Values estimated by a neural network for materials that may not exist.

Cd4Te3Se [No. 160], F at the Te position
functional: ML-HSE06
remark: further charges may be stable
charge-state transition level (+/0) referenced to the VBM: 1.22 eV

Na2HfSi2O7 [No. 2], Cr at the Hf position
functional: ML-r²SCAN with HSE06 band edges
remark: further charges may be stable
charge-state transition level (+/0) referenced to the VBM: 1.33 eV

SrPr3SnP3O15 [P-1], O vacancy
functional: ML-DD-RSH-CAM
remark: further charges may be stable; 4f levels left out
charge-state transition level (+/0) referenced to the VBM: 4.48 eV

La6TiAl2O15 (lanthanum titanium aluminum oxide) [No. 52], Al monovacancy
functional: ML-HSE06
remark: further charges may be stable
charge-state transition level (+/0) referenced to the VBM: 1.01 eV